In0.25Al0.5Ga0.25N/GaN on ZnO(0001); ML-HSE06+SOC (remark: this method failed a lab check); electron barrier from the first layer into the second 0.07 eV
InP/In0.6875Al0.3125As0.125P0.875 heterojunction (substrate: InP(110)); ML-HSE06+SOC (remark: this method failed a lab check); electron barrier from the first layer into the second 0.24 eV
In0.5Al0.125Ga0.375As/AlAs0.875Sb0.125 on GaAs(001); ML-HSE06+SOC (remark: this method failed a lab check); electron barrier from the first layer into the second 0.33 eV
AlAs0.6875P0.3125/MgSe heterojunction (substrate: InAs(001)); ML-HSE06+SOC (remark: this method failed a lab check); electron barrier from the first layer into the second 0.51 eV
In0.9375Ga0.0625As/AlSb on InAs(001); ML-HSE06+SOC (remark: this method failed a lab check); electron barrier from the first layer into the second 1.37 eV
Si0.0625Sn0.9375/Sn heterojunction (substrate: Ge(001)); ML-HSE06+SOC (remark: this method failed a lab check); electron barrier from the first layer into the second -0.01 eV
Al0.5625Ga0.4375Sb/In0.75Al0.25As0.75P0.25 on InP(110); ML-HSE06+SOC (remark: this method failed a lab check); electron barrier from the first layer into the second -0.44 eV
Al0.0625Ga0.9375As0.5625Sb0.4375/GaAs0.375Sb0.625 on InP(001); ML-HSE06+SOC (remark: this method failed a lab check); electron barrier from the first layer into the second 0.06 eV
In0.1875Al0.8125As0.8125Sb0.1875/Zn0.6875Cd0.3125Se0.5625Te0.4375 heterojunction (substrate: InP(001)); ML-HSE06+SOC (remark: this method failed a lab check); electron barrier from the first layer into the second -0.35 eV
Zn0.75Mg0.25Se/Si0.96875Ge0.03125 on Ge(001); ML-HSE06+SOC (remark: this method failed a lab check); electron barrier from the first layer into the second -0.66 eV
InAs/MgSe heterojunction (substrate: GaSb(001)); ML-HSE06+SOC (remark: this method failed a lab check); electron barrier from the first layer into the second 1.35 eV
In0.1875Al0.8125As0.5P0.5/In0.125Al0.875As heterojunction (substrate: GaAs(001)); ML-HSE06+SOC (remark: this method failed a lab check); electron barrier from the first layer into the second 0.10 eV
Al0.75Ga0.25As/In0.0625Al0.9375As heterojunction (substrate: In0.375Al0.625As(001)); ML-HSE06+SOC (remark: this method failed a lab check); electron barrier from the first layer into the second -0.05 eV
AlAs0.0625Sb0.9375/In0.5625Al0.0625Ga0.375As0.5Sb0.5 on InP(001); ML-HSE06+SOC (remark: this method failed a lab check); electron barrier from the first layer into the second -0.56 eV
In0.4375Al0.375Ga0.1875P/In0.75Al0.25As0.9375Sb0.0625 heterojunction (substrate: AlAs0.25P0.75(001)); ML-HSE06+SOC (remark: this method failed a lab check); electron barrier from the first layer into the second -0.44 eV
ZnS0.0625Se0.9375/InAs0.9375Sb0.0625 heterojunction (substrate: AlAs0.4375Sb0.5625(001)); ML-HSE06+SOC (remark: this method failed a lab check); electron barrier from the first layer into the second -0.73 eV
Si0.90625Ge0.09375/Si0.4375Ge0.5625 on GaAs(001); ML-HSE06+SOC (remark: this method failed a lab check); electron barrier from the first layer into the second 0.42 eV
In0.25Ga0.75Sb/In0.25Al0.75As0.3125Sb0.6875 on In0.55Ga0.45As(001); ML-HSE06+SOC (remark: this method failed a lab check); electron barrier from the first layer into the second 0.20 eV
Si0.28125Ge0.71875/Si0.65625Ge0.34375 heterojunction (substrate: Si(001)); ML-HSE06+SOC (remark: this method failed a lab check); electron barrier from the first layer into the second -0.14 eV
In0.1875Al0.8125As0.4375P0.5625/Al0.5625Ga0.4375As0.4375Sb0.5625 heterojunction (substrate: InP(001)); ML-HSE06+SOC (remark: this method failed a lab check); electron barrier from the first layer into the second 0.55 eV
AlAs0.9375Sb0.0625/In0.125Al0.375Ga0.5As0.8125P0.1875 heterojunction (substrate: GaAs(001)); ML-HSE06+SOC (remark: this method failed a lab check); electron barrier from the first layer into the second 0.24 eV
Si0.25Ge0.75/MgS heterojunction (substrate: Si0.25Ge0.75(001)); ML-HSE06+SOC (remark: this method failed a lab check); electron barrier from the first layer into the second 0.42 eV
In0.3125Ga0.6875As0.25Sb0.75/In0.5Al0.5As0.75P0.25 heterojunction (substrate: InP(001)); ML-HSE06+SOC (remark: this method failed a lab check); electron barrier from the first layer into the second 0.11 eV
In0.625Ga0.375As0.875P0.125/Al0.875Ga0.125As0.1875P0.8125 heterojunction (substrate: GaAs(001)); ML-HSE06+SOC (remark: this method failed a lab check); electron barrier from the first layer into the second 0.24 eV